These notes report only estimates from a machine-learned model of what the named methods would give, not calculations or measurements. Some random noise has been added.

The surrogate DFT (r2SCAN) result for the interfacial segregation energy (energy at the preferred interface site, taking the semiconductor interior as zero) of the chlorine interstitial at the plane of contact between NiGe and Si(100) (remark: an idealized interface) is -1.4 eV.
The predicted segregation energy (minimum dopant energy over interface sites minus its energy within the semiconductor) for a single beryllium atom replacing Si at the buried interface of Os-covered Si(110) (remark: an idealized interface), using surrogate DFT (r2SCAN), is -2.14 eV.
Estimated segregation energy (final minus initial energy as the dopant leaves the semiconductor interior for the best interface site) for an interface between NiGe and Si(100) containing an extra nitrogen atom between lattice sites (remark: an idealized interface) (surrogate DFT (r2SCAN)): -1.4 eV.
For a system consisting of the selenium-on-Ge substitution sitting between the Mo3Si film and the Ge(100) surface (remark: an idealized interface), the surrogate DFT (r2SCAN) segregation energy (dopant energy at the best interface site minus that inside the semiconductor) is -2.3 eV.
Surrogate DFT (r2SCAN) | interstitial sulfur at the interface of Sc (hcp) on Ge(110) (remark: an idealized interface) | interface segregation energy | -3.7 eV
Using surrogate DFT (r2SCAN), we find that the segregation energy (negative when the best interface site is more stable than a site inside the semiconductor) for the ZrSi2/Ge(110) heterointerface hosting one nitrogen atom in place of a host Ge atom (remark: an idealized interface) is -2.9 eV.
[surrogate DFT (r2SCAN)] The segregation energy for germanium substituting for Si at the Si(100) face beneath a layer of Zr2Ag (remark: an idealized interface) is about -0.48 eV.
Entry for the B_Si substitutional defect at the interface of Ta2AlC on Si(100) (remark: an idealized interface): surrogate DFT (r2SCAN) best-site segregation energy (interface minus semiconductor interior) = about -0.7 eV.
For one gold atom in an interstitial position at the plane of contact between Os and Si(110) (remark: an idealized interface), surrogate DFT (r2SCAN) gives the segregation energy (negative when the best interface site is more stable than a site inside the semiconductor) as -2.2 eV.
The minimum segregation energy (interface minus semiconductor interior, at the most favourable site) obtained with surrogate DFT (r2SCAN) for tellurium occupying one Si site sitting between the V3B2 (relaxed from COD 1510850) film and the Si(100) surface (remark: an idealized interface) is -1.54 eV.
Question: For an interstitial zinc atom at the plane of contact between a-Ga2O3 and Ge(100) (remark: an idealized interface; a learned potential made the glass), what is the segregation energy (energy change on moving the dopant from inside the semiconductor to its most stable interface site) in surrogate DFT (r2SCAN)? Answer: about -2.9 eV.
Property: segregation energy (minimum dopant energy over interface sites minus its energy within the semiconductor); system: the As_Si substitutional defect at the interface that SiGe(100) forms with Lu (remark: an idealized interface); surrogate DFT (r2SCAN) value: about -2.1 eV.
Q: What is the surrogate DFT (r2SCAN) dopant segregation energy (positive if the dopant prefers the semiconductor interior to every interface site) for the Sn_Si substitutional defect located at the SiGe(110)/Gd boundary (remark: an idealized interface)? A: -1.0 eV.
For the NbNi3 (relaxed from COD 1522733)/SiGe(100) interface with the As_Si substitutional defect (remark: an idealized interface), surrogate DFT (r2SCAN) gives the bulk-to-interface transfer energy (dopant energy at the best interface site minus that in the semiconductor) as -0.74 eV.
